Values estimated by a neural network for possibly hypothetical materials:

[ML-r²SCAN] La3Pt3In in Cmcm: cohesive energy = 5.57 eV/atom
[ML-r²SCAN] BaSi4Pt3 in P6_3/mmc, no. 194: cohesive energy = 5.38 eV/atom
[ML-r²SCAN] Li3InB12H15 in P31c, no. 159: cohesive energy = 4.04 eV/atom
[ML-r²SCAN] S4OsAu2 in I4/mmm, no. 139: cohesive energy = 3.95 eV/atom
[ML-r²SCAN] CaSmCu2 in Fm-3m, no. 225: cohesive energy = 3.60 eV/atom
[ML-r2SCAN+rVV10] OsInSb2 in Immm, no. 71: cohesive energy = 4.15 eV/atom
[ML-r²SCAN] Cs2Mo3O9(TeO3) in Pnma, no. 62: cohesive energy = 5.08 eV/atom
[ML-r²SCAN] U2Pt2In in P4/mbm, no. 127: cohesive energy = 5.68 eV/atom
[ML-r²SCAN] Ba2HfSiO6 in P4mm: cohesive energy = 6.56 eV/atom
[ML-r²SCAN] W2CuSn in P3m1, no. 156: cohesive energy = 5.57 eV/atom
[ML-r²SCAN] Ca2Au3GaZn4 in P-4m2, no. 115: cohesive energy = 2.82 eV/atom
[ML-r2SCAN+rVV10] Sr6Li3Lu3PoTe13 in P2_1/c, no. 14: cohesive energy = 4.14 eV/atom
[ML-r2SCAN+rVV10] K16ThMg8Zr7Se32 in P4_2/m, no. 84: cohesive energy = 4.15 eV/atom
[ML-r2SCAN+rVV10] Fr2AgRhF6 in Fm-3m, no. 225: cohesive energy = 3.87 eV/atom
[ML-r²SCAN] MgAg2Zn4 in Cm, no. 8: cohesive energy = 1.95 eV/atom
[ML-r²SCAN] LaIn3 in P63/mmc: cohesive energy = 3.36 eV/atom